Estimated by a model fitted to DFT

We ran surrogate r2SCAN+rVV10 on NiAs(10-11) with an In(001) overlayer and found that its work of separation per unit area is 1.9 J/m2. When AlN(10-10) with a ThSe(100) overlayer is calculated with surrogate r2SCAN+rVV10 (remark: this method failed a lab check: work of separation), the work of separation per unit area is 1.47 J/m2. We ran surrogate r2SCAN+rVV10 on GeF2(101) with a WP2(010) overlayer (remark: this method failed a lab check: work of separation) and found that its work of separation per unit area is 0.4 J/m2. We ran surrogate r2SCAN+rVV10 on AgCu2PS4(010) with a DyH2(111) overlayer (remark: this method failed a lab check: work of separation) and found that its work of separation per unit area is 1.6 J/m2.